Learned estimates of DFT results for real and hypothetical materials (not simulated directly).

According to ML-HSE06, Al13La7O33ScY in #1 has a high-frequency dielectric constant of 3.64.
At the ML-r2SCAN level, Li6Sn2Zn in #12 (remark: without LO-TO splitting) shows a highest Γ-point phonon frequency of 389 cm⁻¹.
According to ML-r2SCAN+rVV10 with HSE06 band edges, CaF2(110) covered by Pt(111) has an electron injection barrier of 5.62 eV.
At the ML-r2SCAN+U+rVV10 level, a (110)-oriented surface of cupric nitrate in #92 shows a surface formation energy of 0.22 J/m2.